Properties predicted by machine learning for real and hypothetical materials (not first-principles results)

[ML-r2SCAN+rVV10] Al₂Se₂S in No. 12: formation energy with spin-orbit coupling = -1.05 eV/atom
[ML-r2SCAN] Ta2ZnMn in Fm-3m: formation energy with spin-orbit coupling = 0.07 eV/atom
[ML-r2SCAN+rVV10] SnTe₂O₆ in No. 146: formation energy with spin-orbit coupling = -1.25 eV/atom
[ML-r2SCAN] InFePt₂ in No. 139: formation energy with spin-orbit coupling = -0.36 eV/atom
[ML-r2SCAN] Ta5GaAu4 in P4/mmm: formation energy with spin-orbit coupling = -0.16 eV/atom
[ML-r2SCAN+rVV10] HfCe₂Rb₂Te₆ in No. 12: formation energy with spin-orbit coupling = -1.42 eV/atom
[ML-r2SCAN+rVV10] CuMnInTe3 in Cm: formation energy with spin-orbit coupling = -0.37 eV/atom
[ML-r2SCAN] Ga₁₃Zn₁₃Y₃La₃Si₂B₂ in No. 191: formation energy with spin-orbit coupling = -0.40 eV/atom
[ML-r2SCAN] Al₅Pt₂Ba₄ in No. 10: formation energy with spin-orbit coupling = -0.45 eV/atom
[ML-r2SCAN+U] RhBi₃VCeO₁₀ in No. 1: formation energy with spin-orbit coupling = -1.89 eV/atom
[ML-r2SCAN] ordered Hf₀.₅Ti₀.₅B₂ in No. 191: formation energy with spin-orbit coupling = -1.06 eV/atom
[ML-r2SCAN+U] Fr2KVF6 in R-3m: formation energy with spin-orbit coupling = -3.17 eV/atom